## RbNaTbBiO6 (P-1)
ML-r2SCAN+rVV10, without spin-orbit coupling, averaged at 300 K, over all directions results
mean hole effective mass mh*: 7.2 m0

## Fe7(PO4)6 (P-1), (010) surface plane
ML-r2SCAN+U results
surface formation energy: 0.63 J/m^2